According to ML-r²SCAN, crystalline Pt3Mo on HfO2, with 4.5 interfacial O atoms per nm² (remark: a learned potential made the glass) has an ideal work of separation with unrelaxed surfaces of 2.72 J/m^2.